{"compound": "amorphous Si43Fe41Hf16 oxide", "method": "ML-r²SCAN with HSE06's shift", "remark": "a learned potential made the glass; this method failed a lab check", "predicted Tauc gap [eV]": 4.50}
{"compound": "amorphous 51.3Al2O3–19.7Y2O3–29.1SrO (mol%)", "method": "ML-r²SCAN with HSE06's shift", "remark": "a learned potential made the glass; this method failed a lab check", "predicted Tauc gap [eV]": 5.53}